## amorphous Mo66B34 oxide
ML-r²SCAN+rVV10 results
remark: a learned potential made the glass
Young's modulus (Y): 39.1 GPa

## amorphous W47As22Se31
ML-r²SCAN+rVV10 results
remark: a learned potential made the glass
Young's modulus (Y): 76 GPa

## amorphous B51Si49 oxynitride with 39% N
ML-r²SCAN+rVV10 results
remark: a learned potential made the glass
Young's modulus (Y): 86 GPa

## amorphous Co80B17Zn3
ML-r2SCAN results
remark: a learned potential made the glass; the modulus is about 15% above a fully relaxed glass's
Young's modulus (Y): 167 GPa

## non-crystalline indium-germanium-arsenic (48 at.% In, 31 at.% Ge and 21 at.% As)
ML-r²SCAN+rVV10 results
remark: a learned potential made the glass
Young's modulus (Y): 51.8 GPa

## amorphous Ge9Te87Se4
ML-r²SCAN+rVV10 results
remark: a learned potential made the glass
Young's modulus (Y): 18.9 GPa

## amorphous As64Ga16Zn12Sn8 oxide
ML-r²SCAN+rVV10 results
remark: a learned potential made the glass
Young's modulus (Y): 58 GPa

## amorphous Si86Co14 oxide
ML-r²SCAN+rVV10 results
remark: a learned potential made the glass
Young's modulus (Y): 66 GPa

## amorphous Ba62Bi28P10 oxide
ML-r²SCAN+rVV10 results
remark: a learned potential made the glass
Young's modulus (Y): 34.7 GPa

## amorphous In48Zn38Cr14 oxide
ML-r²SCAN+rVV10 results
remark: a learned potential made the glass
Young's modulus (Y): 98 GPa

## non-crystalline Si33.6La4.6O37.1N24.7
ML-r²SCAN+rVV10 results
remark: a learned potential made the glass
Young's modulus (Y): 124 GPa

## non-crystalline Ge21.9In12.9Ca1.1O64.2
ML-r²SCAN+rVV10 results
remark: a learned potential made the glass
Young's modulus (Y): 81 GPa

## non-crystalline Ta17.6Ga10.1Nb3.8O68.6
ML-r²SCAN+rVV10 results
remark: a learned potential made the glass
Young's modulus (Y): 85 GPa

## non-crystalline germanium-arsenic-selenium (33 at.% Ge, 40 at.% As and 27 at.% Se)
ML-r²SCAN+rVV10 results
remark: a learned potential made the glass
Young's modulus (Y): 33.7 GPa

## non-crystalline Ta20.6Ti8.1Hf1.2O70.1
ML-r²SCAN+rVV10 results
remark: a learned potential made the glass
Young's modulus (Y): 98 GPa

## non-crystalline Ta18Ga14.8O67.2
ML-r²SCAN+rVV10 results
remark: a learned potential made the glass
Young's modulus (Y): 89 GPa

## non-crystalline germanium-arsenic-antimony-selenium (6 at.% Ge, 8 at.% As, 4 at.% Sb and 82 at.% Se)
ML-r²SCAN+rVV10 results
remark: a learned potential made the glass
Young's modulus (Y): 13.1 GPa

## amorphous indium-germanium (67 at.% In and 33 at.% Ge)
ML-r²SCAN+rVV10 results
remark: a learned potential made the glass
Young's modulus (Y): 45.1 GPa

## amorphous aluminum-cobalt-tantalum-boron (72 at.% Al, 14 at.% Co, 4 at.% Ta and 10 at.% B)
ML-r2SCAN results
remark: a learned potential made the glass; the modulus is about 15% above a fully relaxed glass's
Young's modulus (Y): 129 GPa

## non-crystalline Al21.5Si17.6O48.2N12.8
ML-r²SCAN+rVV10 results
remark: a learned potential made the glass
Young's modulus (Y): 141 GPa

## non-crystalline Nb24.9P3.7O71.4
ML-r²SCAN+rVV10 results
remark: a learned potential made the glass
Young's modulus (Y): 61 GPa

## amorphous Zr40Si34Y16La10 oxynitride with 50% N
ML-r²SCAN+rVV10 results
remark: a learned potential made the glass
Young's modulus (Y): 128 GPa

## non-crystalline aluminum-selenium-sulfur (36 at.% Al, 40 at.% Se and 24 at.% S)
ML-r²SCAN+rVV10 results
remark: a learned potential made the glass
Young's modulus (Y): 36.6 GPa

## amorphous S80Zr20 oxynitride with 16% N
ML-r²SCAN+rVV10 results
remark: a learned potential made the glass
Young's modulus (Y): 56 GPa

## non-crystalline Al34.5Mg6.3Ba4O41.4N13.8
ML-r²SCAN+rVV10 results
remark: a learned potential made the glass
Young's modulus (Y): 139 GPa

## amorphous W62B28Ti10
ML-r2SCAN results
remark: a learned potential made the glass; the modulus is about 15% above a fully relaxed glass's
Young's modulus (Y): 269 GPa

## non-crystalline silicon-antimony-selenium (23 at.% Si, 37 at.% Sb and 40 at.% Se)
ML-r²SCAN+rVV10 results
remark: a learned potential made the glass
Young's modulus (Y): 22.8 GPa

## non-crystalline germanium-selenium-sulfur (43 at.% Ge, 48 at.% Se and 9 at.% S)
ML-r²SCAN+rVV10 results
remark: a learned potential made the glass
Young's modulus (Y): 25.3 GPa

## non-crystalline germanium-antimony-tellurium-selenium (12 at.% Ge, 32 at.% Sb, 23 at.% Te and 33 at.% Se)
ML-r²SCAN+rVV10 results
remark: a learned potential made the glass
Young's modulus (Y): 20.6 GPa

## non-crystalline Zr29.5Ba8.3O52.3N10
ML-r²SCAN+rVV10 results
remark: a learned potential made the glass
Young's modulus (Y): 102 GPa

## amorphous nickel-titanium (64 at.% Ni and 36 at.% Ti)
ML-r2SCAN results
remark: a learned potential made the glass; the modulus is about 15% above a fully relaxed glass's
Young's modulus (Y): 122 GPa

## non-crystalline indium-arsenic-selenium (65 at.% In, 4 at.% As and 31 at.% Se)
ML-r²SCAN+rVV10 results
remark: a learned potential made the glass
Young's modulus (Y): 37.4 GPa